monoclinic MgCaO3 in #14, Mg vacancy migration, ion charge: 2, path: the easiest; ML-HSE06 on a learned potential's paths; migration energy barrier: 1.84 eV